{"compound": "ScPd2Au2", "space_group": "P21/m", "method": "ML-r2SCAN meta-GGA", "resistivity times mean free path along best axis [×10⁻¹⁶ Ω m²]": 13.4}
{"compound": "K3BP2", "space_group": "C2/c, No. 15", "system": "at 300 K", "method": "ML-r2SCAN+rVV10", "isochoric heat capacity [MJ/(m³ K)]": 1.30}
{"compound": "amorphous Ti92Sn8 oxide", "method": "ML-r2SCAN with HSE06's shift", "remark": "a learned potential made the glass; this method failed a lab check", "refractive index at 633 nm": 2.406}
{"compound": "Y2TiMn2ZnSe5", "space_group": "Pmm2, No. 25", "method": "ML-r2SCAN meta-GGA", "log moment slope with log volume": 0.34}